Surrogate-model predictions

ML-r2SCAN+rVV10 predicts that Fd-3m Fe3O4(100) on F-43m CdSe(110) (remark: this method failed a lab check: work of separation) has a work of separation of 0.69 J m-2.
ML-r2SCAN+rVV10 predicts that P4/mmm MnPt(110) on P21/m NbSe3(10-1) has a work of separation of 1.26 J m-2.
ML-r2SCAN+rVV10 predicts that NdSb(100) [Fm3̄m] deposited on CuTe(001) [Pmmn] has a work of separation of 0.59 J m-2.
ML-r2SCAN+rVV10 gives MoTe₂(0001) [P6₃/mmc] deposited on Cu₂HgSiTe₄(001) [I4̄2m] a work of separation of 0.34 J m-2.
ML-r2SCAN+rVV10 gives Sc₅Ge₃(101̄0) [P6₃/mcm] deposited on BaMoO₃(110) [Pm3̄m] a work of separation of 2.93 J m-2.
ML-r2SCAN+rVV10 predicts that Ta₂N(112̄1̄) [P3̄1m] deposited on HfSi₂(001) [Cmcm] has a work of separation of 4.06 J m-2.
ML-r2SCAN+rVV10 predicts that P4/nmm HfSiS(001) on I-42d CuBS2(101) (remark: this method failed a lab check: work of separation) has a work of separation of 0.56 J m-2.
ML-r2SCAN+rVV10 predicts that HfMo₂(111) [Fd3̄m] deposited on TiW(100) [Fd3̄m] [bcc (100)] has a work of separation of 4.85 J m-2.
ML-r2SCAN+rVV10 predicts that FeB(210) [Pnma] deposited on RuAl(110) [Pm3̄m] has a work of separation of 3.94 J m-2.
ML-r2SCAN+rVV10 gives P63/mcm Y5Ge3(0001) on Pm-3m NiAl(110) a work of separation of 2.36 J m-2.
ML-r2SCAN+rVV10 gives anatase-structured TiO₂(101) with an Al₃Sc(111) overlayer (remark: this method failed a lab check: a work of adhesion's change between two substrates) a work of separation of 1.32 J m-2.
ML-r2SCAN+rVV10 gives Ag(110) [Fm3̄m] deposited on TcP₃(100) [Pnma] (remark: this method failed a lab check: work of separation) a work of separation of 1.62 J m-2.